Estimated by a model fitted to DFT

Task: estimate the ML-estimated HSE06 result for a complex of carbon substituting for oxygen and a chromium atom at an interstitial site in alpha-quartz SiO2 in P3221 (remark: shallow levels aren't counted).
Answer: transition level above valence band (-1/-2) 7.26 eV